Calculated results with some random noise added

baddeleyite-type HfO2, defect pair of the oxygen vacancy and lutetium substituting for hafnium
functional: approximate DFT-HSE06
binding energy (positive if they attract) (Fermi level at the conduction band's bottom): -0.22 eV

SiC (F-43m), Pd migration by the interstitial mechanism, 3C, charge 0
functional: approximate DFT-HSE06
migration barrier (in all three dimensions): 2.35 eV